compound, method, remark, electron barrier from the first layer into the second [eV]
Al0.1875Ga0.8125As0.0625Sb0.9375/In0.125Al0.6875Ga0.1875As0.5625Sb0.4375 interface on In0.375Al0.625As(001), ML-HSE06 + spin-orbit coupling, this method failed a lab check, 0.04
Al0.375Ga0.625As0.375P0.625/Al0.6875Ga0.3125As0.5625P0.4375 interface on GaAs(001), ML-HSE06 + spin-orbit coupling, this method failed a lab check, -0.06
In0.125Ga0.875As0.625P0.375/In0.375Ga0.625As0.5625P0.4375 interface on InP(001), ML-HSE06 + spin-orbit coupling, this method failed a lab check, -0.07
In0.3125Al0.6875P/In0.375Ga0.625As0.125P0.875 interface on GaAs(001), ML-HSE06 + spin-orbit coupling, this method failed a lab check, 0.15
GaAs0.4375Sb0.5625/In0.125Ga0.875As interface on GaAs(001), ML-HSE06 + spin-orbit coupling, this method failed a lab check, -0.34
Al0.625Ga0.375N/In0.1875Al0.8125N interface on AlN(0001), ML-HSE06 + spin-orbit coupling, this method failed a lab check, -0.59
CdSe/Hg0.0625Cd0.9375Se0.875Te0.125 interface on InP(110), ML-HSE06 + spin-orbit coupling, this method failed a lab check, -0.01
InP/In0.1875Ga0.8125As0.5625Sb0.4375 interface on GaAs(001), ML-HSE06 + spin-orbit coupling, this method failed a lab check, 0.17